Task: estimate the ML-r2SCAN meta-GGA result for the (201) face of CeCrB₄ (Pbam).
Answer: surface energy σ 2.41 J/m²

Task: estimate the ML-r2SCAN+rVV10 result for a-Si₀.₇₃Mg₀.₁₅In₀.₁₂Ox (remark: a learned potential made the glass).
Answer: elastic modulus 74 GPa

Task: estimate the ML-r2SCAN meta-GGA result for the (213̄1) face of cadmium gallate (R3m) (from the bulk band edges).
Answer: valence band maximum below the vacuum level 6.14 eV

Task: estimate the ML-r2SCAN meta-GGA result for a-Si-B-O-N (cation ratio Si:B = 51:49, N/(N+O) = 0.32) (remark: a learned potential made the glass).
Answer: dielectric constant κ (static) 4.46

Task: estimate the ML-r2SCAN with HSE06's shift result for a-Nb₀.₆₆Ba₀.₃₄Ox (remark: a learned potential made the glass; this method failed a lab check).
Answer: estimated Tauc gap 4.59 eV

Q: What does ML-HSE06 hybrid DFT give for an indium-on-zinc antisite defect in ZnIn₂SbAsSe₂ (R3m) (remark: further charges may be stable)?
A: The (1+/0) charge transition level above the VBM is 0.46 eV.

Q: What does ML-r2SCAN meta-GGA give for Y2US5 (Pnma)?
A: The bulk modulus B0 is 84 GPa.

Q: What does ML-r2SCAN+rVV10 give for P63/mcm Ti5Si3(0001) on I4/mmm Ca4As2O(001), fit 2 (remark: this method failed a lab check)?
A: The work of separation is 1.56 J/m².

Task: estimate the ML-HSE06 hybrid DFT result for YbYCl₆ (C2).
Answer: ion-clamped dielectric constant 2.81

Task: estimate the ML-r2SCAN meta-GGA result for MgZrRhNa (F4̄3m).
Answer: bulk modulus B0 74 GPa

Q: What does ML-r2SCAN+U give for Zr2Mn2FeH2F12 (P21/c)?
A: The shear modulus is 28.9 GPa.

Task: estimate the ML-r2SCAN+rVV10 result for the S–Al antisite pair in LiAl₅S₈ (I4mm) (charge: 0).
Answer: formation energy of a pair of neighbouring anti-site defects 4.18 eV